Every entry in this file is a machine-learned estimate of what the listed functional would return, not a calculated or measured result. Some random noise has been added.

The surrogate DFT-r2SCAN value of the dopant segregation energy (positive if the dopant prefers the semiconductor interior to every interface site) for Ni2Si on Ge (111) with an extra iron atom between lattice sites at the interface (remark: an idealized interface) is about -2.3 eV.
System: substitutional boron at the interface of Si (110) with an overlayer of ZrC (rock salt) (remark: an idealized interface); functional: surrogate DFT-r2SCAN; energy of segregation (dopant at the optimal interface site minus dopant in the semiconductor): about -1.1 eV.
At the surrogate DFT-r2SCAN level, the interface segregation energy (lowest-energy interface site minus semiconductor bulk site) for zirconium at an interstitial site at the interface of NbH2 on Si (110) (remark: an idealized interface) is about -3.01 eV.
Note on substitutional antimony on the Si site where Cd (hcp) meets Si (110) (remark: an idealized interface): dopant segregation energy (positive if the dopant prefers the semiconductor interior to every interface site) with surrogate DFT-r2SCAN is -0.86 eV.
For the dopant segregation energy (positive if the dopant prefers the semiconductor interior to every interface site) for tin on a host lattice site at the Ge (111) face beneath a layer of GdSi2 (remark: an idealized interface), the surrogate DFT-r2SCAN value is about -0.6 eV.
Property: segregation energy (negative when the best interface site is more stable than a site inside the semiconductor); system: palladium at an interstitial site at the interface that Ge (001) forms with amorphous Al2Si2O7 (remark: an idealized interface; a learned potential made the glass); surrogate DFT-r2SCAN value: about -1.05 eV.
Estimated interface segregation energy (referenced to the dopant inside the semiconductor, negative if the best interface site attracts it) for phosphorus substituting for Ge at the buried interface of ZrNi2Ga (relaxed from COD 1522464)-covered Ge (110) (remark: an idealized interface) (surrogate DFT-r2SCAN): -1.7 eV.
Property: interfacial segregation energy; system: carbon occupying one Si site at the junction of ScSi (CrB type) and SiGe (001) (remark: an idealized interface); surrogate DFT-r2SCAN value: about -0.97 eV.
If you need the best-site segregation energy for Li (bcc) on Si (001) with the molybdenum interstitial at the interface (remark: an idealized interface), surrogate DFT-r2SCAN gives about -0.89 eV.
Surrogate DFT-r2SCAN | a single niobium interstitial at the buried interface of ZrVSi-covered Si (001) (remark: an idealized interface) | bulk-to-interface segregation energy | -1.68 eV
According to surrogate DFT-r2SCAN, the segregation energy (final minus initial energy as the dopant leaves the semiconductor interior for the best interface site) for PtGe on Si (111) with tin on the Si sublattice at the interface (remark: an idealized interface) equals about 0.0 eV.
The predicted dopant segregation energy for an extra hafnium atom between lattice sites sitting between the AuSn film and the Si (001) surface (remark: an idealized interface), using surrogate DFT-r2SCAN, is -2.3 eV.
[surrogate DFT-r2SCAN] The interfacial segregation energy (energy at the preferred interface site, taking the semiconductor interior as zero) for phosphorus substituting for Si at the Si (110) face beneath a layer of Sc3In (relaxed from COD 2310365) (remark: an idealized interface) is -1.5 eV.
If surrogate DFT-r2SCAN is used for one phosphorus atom in place of a host Si atom at the SiGe (001) face beneath a layer of LaGe (relaxed from COD 7222537) (remark: an idealized interface), the resulting interface segregation energy (lowest-energy interface site minus semiconductor bulk site) is -1.0 eV.
Going by surrogate DFT-r2SCAN, the segregation energy (best interface site versus semiconductor bulk, negative values favour pile-up) for the Ta_i defect at the interface of Si (111) with an overlayer of PdGe (remark: an idealized interface) should be -2.0 eV.
With exchange and correlation described by surrogate DFT-r2SCAN, the best-site segregation energy (interface minus semiconductor interior) for one phosphorus atom in place of a host Si atom in the interfacial region of Ga/SiGe (001) (remark: an idealized interface) is -1.3 eV.
Property: interfacial dopant segregation energy; system: boron at an interstitial site at the Zr5Si3/Si (111) interface (remark: an idealized interface); surrogate DFT-r2SCAN value: -5.6 eV.
